Machine-learning estimates, not calculations

Formula & Method & Remark & Ideal work of separation [J/m^2] \\
\hline
hexagonal Ti2AlC (0001) on top of rhombohedral HgIn (01-12) & estimated r2SCAN+rVV10 & - & 3.12 \\
hexagonal Be (0001) on top of rhombohedral CdCl2 (0001) & estimated r2SCAN+rVV10 & this method failed a lab check: work of separation & 0.14 \\
cubic Pd3Sn (100) on top of cubic Sr3SnO (110) & estimated r2SCAN+rVV10 & - & 1.93 \\
Al2SiO5 (001) with an Au (001) overlayer & estimated r2SCAN+rVV10 & this method failed a lab check: a work of adhesion's change between two substrates & 0.68 \\